Ca2ZnMoN4 (Pmn21)
functional: ML-r²SCAN
Tr(κL)/3 of the isotopically pure material at 300 K (BTE, r2SCAN functional): 7.8 W/(m·K)

tetragonal Zr3GeO8(101) covered by rhombohedral CaMgC2O6(10-11)
functional: ML-r2SCAN+rVV10 with HSE06 band edges
valence band offset (CaMgC2O6 relative to Zr3GeO8): -0.62 eV

Mo, Sb as a dilute alloying solute
functional: ML-r²SCAN
E_sol relative to the pure solute element: 0.73 eV

InAs0.875Sb0.125/Cd0.625Mg0.375Se on InSb(001)
functional: ML-HSE06 with spin–orbit coupling
remark: this method failed a lab check
conduction band offset (Cd0.625Mg0.375Se relative to InAs0.875Sb0.125): 0.82 eV